Estimated by a model fitted to DFT

| Compound | System | Method | Result |
|---|---|---|---|
| ferroelectric orthorhombic HfO2 | Ba on Hf's site next to interstitial C | ML-estimated HSE06 | binding energy (Fermi level at mid-gap) 2.18 eV |
| α-Al2O3 | one N atom in an interstitial position paired with one Cu atom in an interstitial position at nearest-neighbour distance | ML-predicted HSE06 | binding energy of the +4 complex -1.02 eV |